formula  space group  system  theory  result
Na2PdH4  I4/mmm, No. 139  -  ML-DFT (r2SCAN)  polaronic electron mass 0.99 m_e
Ag2TeSO3F6  P21, No. 4  -  ML-r2SCAN+rVV10  pressure derivative of the band gap -49 meV/GPa
yttrium selenate (Y2(SeO4)3)  R-3c, No. 167  -  ML-DFT (r2SCAN)  lattice contribution to the permittivity ε_latt 3.42
AcCo4O8  C2/m  at 300 K  ML-r2SCAN+U  lattice thermal conductivity κl in the c direction 10.2 W m⁻¹ K⁻¹
Y6Ni3SnS6N3  C222, No. 21  -  ML-DFT (r2SCAN)  elastic constant C11 167 GPa
BaMnTeO6  C2, No. 5  -  ML-r2SCAN+U and HSE06  total infrared intensity 6370 km/mol
Ca2La2MgZr3O12  P-1  -  ML-DD-r2SCANH with spin-orbit coupling  energy by which the lowest direct gap exceeds the band gap with the DD-r2SCANH functional 0.021 eV
BaMg2Pu2O7  I4/mmm, No. 139  -  ML-DFT (r2SCAN)  largest sphere-integrated spin magnetisation 3.51 μB
C16H22TeCo  P-1, No. 2  -  ML-r2SCAN+rVV10 shifted to the HSE06 gap  birefringence at 589 nm 0.32
Pt2SnTe3  P-3m1, No. 164  -  ML-r2SCAN+rVV10  reflectivity for light of wavelength 550 nm 58.7 %
BeZnTeSe  R3m  -  ML-r2SCAN+rVV10  phonon contribution to the Helmholtz free energy (T = 200 K) 18.3 meV per atom
CdMoTe2  R-3c  -  ML-r2SCAN+rVV10  imaginary dielectric function ε2 (interband only) at 5 eV 10.4
TlScTeS  R3m, No. 160  -  ML-r2SCAN+rVV10  mh* along c 0.277 m_e
Zr3Ta  Cmcm, No. 63  -  ML-DFT (r2SCAN)  absorptive part ε2 of the interband dielectric function averaged from 800 to 2500 nm 54.9
Ag2CdSnS4  Pmn21  -  ML-DFT (r2SCAN)  Young's modulus 36.5 GPa
Ga4RuNiSn2  P-1, No. 2  -  ML-DFT (r2SCAN)  absorption cross section per unit volume of a small sphere in water from 700 to 1350 nm 4.30 μm²/μm³
CaGa2O(BiO3)2  R-3c, No. 167  -  ML-DFT (r2SCAN)  ab-plane effective electron mass 0.85 m_e
Cd2Mg2TeS3  C2  -  ML-r2SCAN+rVV10  magnetic moment 0.000 μB/atom
LaAl2F9  P321, No. 150  -  ML-DFT (r2SCAN)  maximum longitudinal piezoelectric coefficient e33* 0.34 C m⁻²
Ru2TaSn  I4/mmm, No. 139  -  ML-DFT (r2SCAN)  absorptive part ε2 of the interband dielectric function averaged from 800 to 2500 nm 7.5
Li2C5O5·2H2O  C2/c, No. 15  -  ML-r2SCAN+rVV10  predicted minimum vertical band gap in the presence of SOC 2.29 eV
Mg2Ge2In3  Cmmm, No. 65  -  ML-DFT (r2SCAN)  volume per atom 22.8 Å^3/atom
LaAsRuSi2  I-4m2, No. 119  -  ML-DFT (r2SCAN)  reflectivity for light of wavelength 550 nm 48.8 %
Sc18In3Ga4Ag8Rh15  P63/mmc, No. 194  -  ML-DFT (r2SCAN)  reflectivity for light of wavelength 650 nm 53.2 %